Estimated by a model fitted to DFT

film of Zr3Te (101) on Au (111)
functional: ML-estimated r²SCAN+rVV10
ideal work of separation: 2.9 J m-2

TaB (111) with a Fe (110) overlayer
functional: ML-estimated r²SCAN+rVV10
remark: this method has passed no lab check, and failed one on pairs that react
ideal work of separation: 4.67 J m-2

film of WN (10-10) on In6WO12 (11-20)
functional: ML-estimated r²SCAN+rVV10
remark: this method failed a lab check: work of separation
ideal work of separation: 1.15 J m-2

film of Be (0001) on NiB (010)
functional: ML-estimated r²SCAN+rVV10
ideal work of separation: 3.07 J m-2

Nb-terminated Nb2AlC (0001) with a Ba (110) overlayer
functional: ML-estimated r²SCAN+rVV10
remark: this method has passed no lab check, and failed one on pairs that react
ideal work of separation: 2.03 J m-2

film of TiTe2 (0001) on Tm (0001)
functional: ML-estimated r²SCAN+rVV10
ideal work of separation: 2.04 J m-2

film of Pt2Si (101) on ZnP2 (001)
functional: ML-estimated r²SCAN+rVV10
remark: this method failed a lab check: work of separation
ideal work of separation: 1.53 J m-2

film of HfSiS (001) on In (001)
functional: ML-estimated r²SCAN+rVV10
ideal work of separation: 0.42 J m-2